Machine-learning estimates, not calculations

surrogate HSE06 gives the Sn-on-Hf substitution immediately neighbouring one N atom in an interstitial position in monoclinic HfO2 a binding energy (positive if they attract) (between neutral defects) of 0.17 eV.